Values estimated by a neural network

At the ML-r²SCAN level, Re2SO6 (P-31m) (temperature: 300) shows a mean lattice thermal conductivity with one isotope of each element at 300 K by the Boltzmann equation in r2SCAN of 15.6 W/(m K).

At the ML-r²SCAN level, amorphous Ta60Sc23Al9Mg8 oxide (remark: a learned potential made the glass) shows a static dielectric constant of 17.6.

According to ML-r2SCAN+rVV10, PrSF(001) on a PrOCl(001) substrate (remark: this method failed a lab check) has a work of separation of 0.89 J/m².

According to an ML model of the study of a defect (r2SCAN+rVV10, against HSE06's band edges), As on S's site in ZrS2 (P-3m1) (remark: further charges may be stable) has a defect's formation energy in mid-gap, under the growth that favours it of 1.63 eV.

According to ML-RPBE, the (112̄0) surface of TaRh₃Pt₂ (P3̄m1) has an adsorption energy of O by RPBE of -0.59 eV.

According to ML-r²SCAN, the (10-110) surface of Ca2Fe3Al (R-3m) has a surface energy of 1.09 J/m2.

According to ML-r²SCAN, KLaSiSe4 (P21) (remark: without LO-TO splitting) has a highest zone-center phonon frequency of 453 cm-1.

At the ML-r2SCAN with HSE06 band edges level, a vacancy on the yttrium sublattice (V(Y)) in CaY₂S₄ (Cmcm) (defect formation energy minimized over growth conditions) (remark: further charges may be stable) shows a formation energy with Fermi level in mid gap of 2.40 eV.